Estimates, from a fitted model

Columns: ML-estimated band gap [eV]; ML-estimated T_m [kelvin]; ML-estimated Debye temperature [kelvins]; ML-estimated enthalpy of formation [eV/atom]
RbIn₀.₂Ga₀.₈Se₂, 2.52 1051 169 -1.11
TlTi2F7, 3.90 997 304 -3.29
BaNd₂SiS₆, 2.88 1671 280 -2.00
P₂Tl₄O₁₁, 2.56 1222 275 -1.55
AsIrTe, 0.86 1754 330 -0.55
NaCeS₂, 2.33 1832 291 -2.12
K₂AlNb₂S₁₁, 1.93 996 239 -1.00
K₂Te₀.₇Sn₀.₃I₆, 1.43 698 110 -0.84